Machine-learning estimates, not calculations

Task: estimate the ML-estimated HSE06 result for the Al_In–Y_In pair in bixbyite In2O3 (Ia-3, #206).
Answer: complex binding energy ((Al_In-Y_In)^× formed from Al_In^× + Y_In^×, energy released on pairing) 0.05 eV

Q: What does surrogate HSE06 give for the La_Ga–Mg_Ga pair in zinc blende GaSb (F-43m, #216)?
A: The complex binding energy ((La_Ga-Mg_Ga)^× formed from La_Ga^× + Mg_Ga′ + h⁺, energy released on pairing) is 0.08 eV.